ML estimates for known or invented materials (not first-principles results).

When tetragonal K2HgO2(001)/tetragonal Cu2ZnGeSe4(001) is calculated with ML-r2SCAN+rVV10 with HSE06 band edges, the valence offset (film less substrate) is -1.33 eV.
When cubic SrS(100)/tetragonal BaHfN2(001) is calculated with ML-r2SCAN+rVV10 with HSE06 band edges, the valence offset (film less substrate) is -1.26 eV.
We ran ML-r2SCAN+rVV10 with HSE06 band edges on Pn-3m Cu2O(110) on Fm-3m BaSe(100) and found that its valence offset (film less substrate) is 0.51 eV.
When orthorhombic LaFeO3(100)/cubic MgAl2O4(110) is calculated with ML-r2SCAN+rVV10 with HSE06 band edges, the valence offset (film less substrate) is 0.91 eV.